{"formula": "Ca4Bi3", "sg": "I-43d", "xc": "ML-r2SCAN+rVV10", "interband ε2 (1.25 eV)": 4.37}
{"formula": "Ti6CoSe2", "sg": "P-62m", "xc": "ML-r²SCAN", "interband ε2 (1.25 eV)": 39.1}
{"formula": "Nb2CuSb3", "sg": "P-4m2", "xc": "ML-r²SCAN", "interband ε2 (1.25 eV)": 17.1}
{"formula": "Nb6Al7B3Rh21", "sg": "Fm-3m", "xc": "ML-r²SCAN", "interband ε2 (1.25 eV)": 32.2}
{"formula": "Sr2Zn2Al3", "sg": "C2/m", "xc": "ML-r²SCAN", "interband ε2 (1.25 eV)": 23.5}
{"formula": "NiCoIr2", "sg": "P4/mmm", "xc": "ML-r²SCAN", "interband ε2 (1.25 eV)": 53.3}
{"formula": "Zr5Rh3O9", "sg": "R-3m", "xc": "ML-r²SCAN", "interband ε2 (1.25 eV)": 5.92}
{"formula": "Mg4ScAl", "sg": "P4/mmm", "xc": "ML-r²SCAN", "interband ε2 (1.25 eV)": 42.2}
{"formula": "Ta2WTi2Si3", "sg": "P312", "xc": "ML-r²SCAN", "interband ε2 (1.25 eV)": 32.1}
{"formula": "Co4Ga11", "sg": "P-1", "xc": "ML-r²SCAN", "interband ε2 (1.25 eV)": 25.9}
{"formula": "Y6V3NiPd2", "sg": "P4/mmm", "xc": "ML-r²SCAN", "interband ε2 (1.25 eV)": 26.4}
{"formula": "Mn6Co13", "sg": "R-3", "xc": "ML-r²SCAN", "interband ε2 (1.25 eV)": 26.0}